None of the values below was calculated or measured; each is a machine-learned estimate of what the named method would yield. Some random noise has been added.

The complex binding energy (energy cost of separating the pair) for neutral defects that ML-predicted HSE06 assigns to a pair made of fluorine in an interstitial position and a phosphorus dopant on an oxygen site in ceria (CeO2) is 1.1 eV.
Method: ML-predicted HSE06; property: pair binding energy for neutral pair from neutral constituents (positive if bound); structure: interstitial Ru adjacent to a Sb-for-Si substitution in sinoite (Si2N2O); value: about 2.5 eV.
With ML-predicted HSE06, the pair binding energy (energy released on pairing) for neutral pair from neutral constituents for a nearest-neighbor Scᵢ–Auᵢ pair in fluorite CeO₂ is 2.3 eV.
Question: For a defect pair of a substitutional antimony impurity at the titanium site and interstitial titanium in rutile (TiO2), what is the binding energy (neutral defects, positive if bound) in ML-predicted HSE06? Answer: about -0.3 eV.
